Estimates for ideal, clean interfaces

Compound & Functional & Remark & Result \\
\hline
hexagonal Nb$_{4}$AlC$_{3}$(0001)/cubic GaAs(100) & estimated r²SCAN+rVV10 & this method failed a lab check: work of separation & interface separation energy 2.9 J/m2 \\
cubic NiMnSb(111)/rhombohedral PdCoO$_{2}$(01$\bar{1}$5) & estimated r²SCAN+rVV10 & - & interface separation energy 3.89 J/m2 \\
P21/c LaTaO4(100) on Pnma SrTa2O6(100) & estimated r²SCAN+rVV10 & - & interface separation energy 1.37 J/m2 \\
CsCl-type YAg(110)/hexagonal Dy(0001) & estimated r²SCAN+rVV10 & - & interface separation energy 2.02 J/m2 \\
β-Co(100)/tetragonal Fe$_{2}$B(211) & estimated r²SCAN+rVV10 & - & interface separation energy 4.69 J/m2 \\
cubic LaPb$_{3}$(110)/hexagonal Ru(10$\bar{1}$1) & estimated r²SCAN+rVV10 & - & interface separation energy 2.85 J/m2 \\
In(101) deposited on Zr-terminated Zr$_{2}$SnC(0001) (211 MAX type) & estimated r²SCAN+rVV10 & this method has passed no lab check, and failed one on pairs that react & work of interfacial separation per unit area 3.13 J/m2 \\
Cmce CoGe2(110) on P4/nmm CuMnAs(100) & estimated r²SCAN+rVV10 & - & interface separation energy 2.56 J/m2 \\
B3 BeTe(100)/cubic Si(100) & estimated r²SCAN+rVV10 & - & interface separation energy 1.28 J/m2 \\
Fm-3m Au(100) on Pnnm NiSb2(101) & estimated r²SCAN+rVV10 & - & interface separation energy 1.78 J/m2 \\
tetragonal LaCuOS(001)/orthorhombic CaCl$_{2}$(100) & estimated r²SCAN+rVV10 & - & interface separation energy 0.53 J/m2 \\
cubic Mo$_{3}$Ga(100)/A15 W(100) & estimated r²SCAN+rVV10 & - & interface separation energy 6.44 J/m2 \\
tetragonal Ga$_{2}$Te$_{5}$(100)/hexagonal MnTe(10$\bar{1}$0) & estimated r²SCAN+rVV10 & - & interface separation energy 0.51 J/m2 \\
TiSi$_{2}$(010) (Cmcm)/β-TeO$_{3}$(01$\bar{1}$2) & estimated r²SCAN+rVV10 & this method failed a lab check: work of separation & interface separation energy 6.46 J/m2 \\
hexagonal TiB$_{2}$(10$\bar{1}$1)/tetragonal NbPd$_{3}$(001) & estimated r²SCAN+rVV10 & - & interface separation energy 4.64 J/m2 \\
3C-Ag(100)/ferroelectric orthorhombic HfO$_{2}$(100) & estimated r²SCAN+rVV10 & this method failed a lab check: work of separation & interface separation energy 0.7 J/m2 \\
fcc Cu(111)/orthorhombic AlGaN$_{2}$(010) [wurtzite (10-10)] & estimated r²SCAN+rVV10 & this method failed a lab check: work of separation & interface separation energy 2.01 J/m2 \\
hexagonal Mg(10$\bar{1}$0)/δ-TaNi$_{3}$(010) & estimated r²SCAN+rVV10 & - & interface separation energy 3.39 J/m2 \\
orthorhombic YGe(010)/hexagonal Tm(10$\bar{1}$1) & estimated r²SCAN+rVV10 & - & interface separation energy 2.43 J/m2 \\
Pm-3m Ti3AlN(110) on P-62m SrP(10-10) & estimated r²SCAN+rVV10 & this method failed a lab check: work of separation & interface separation energy 2.35 J/m2 \\
hexagonal PtSn(10$\bar{1}$0)/cubic SrPd$_{2}$(100) & estimated r²SCAN+rVV10 & - & interface separation energy 2.26 J/m2 \\
face-centered cubic Pd(111)/rhombohedral Bi$_{2}$Se$_{3}$(0001) & estimated r²SCAN+rVV10 & this method failed a lab check: work of separation & interface separation energy 1.41 J/m2 \\
hexagonal WC(11$\bar{2}$0)/orthorhombic Ca$_{3}$VN$_{3}$(001) & estimated r²SCAN+rVV10 & this method failed a lab check: work of separation & interface separation energy 2.63 J/m2 \\
face-centered cubic Th(100)/orthorhombic SrHfO$_{3}$(101) & estimated r²SCAN+rVV10 & this method failed a lab check: work of separation & interface separation energy 1.41 J/m2 \\
cubic Ir(111)/hexagonal La(0001) & estimated r²SCAN+rVV10 & - & interface separation energy 4.39 J/m2 \\
hexagonal close-packed Os(10$\bar{1}$0)/tetragonal BiOBr(001) & estimated r²SCAN+rVV10 & this method failed a lab check: work of separation & interface separation energy 0.56 J/m2 \\
monoclinic Ba$_{2}$TiO$_{4}$(10$\bar{1}$)/orthorhombic GeSe(001) & estimated r²SCAN+rVV10 & - & interface separation energy 0.73 J/m2 \\
B2 NdZn(111)/trigonal CaCd$_{2}$Sb$_{2}$(0001) & estimated r²SCAN+rVV10 & this method failed a lab check: work of separation & interface separation energy 1.75 J/m2 \\
Al(111) deposited on BaF$_{2}$(110) (fluorite type) & estimated r²SCAN+rVV10 & this method failed a lab check: a work of adhesion's change between two substrates & work of interfacial separation per unit area 0.44 J/m2 \\
Cmcm YGe(001) on Pnma BaI2(100) & estimated r²SCAN+rVV10 & this method failed a lab check: work of separation & interface separation energy 0.59 J/m2 \\
α-Bi$_{2}$Ti$_{4}$O$_{11}$(20$\bar{1}$)/trigonal Pr$_{2}$O$_{3}$(0001) & estimated r²SCAN+rVV10 & - & interface separation energy 1.05 J/m2 \\
cubic HfRu(110)/hexagonal VP(10$\bar{1}$0) & estimated r²SCAN+rVV10 & - & interface separation energy 3.52 J/m2 \\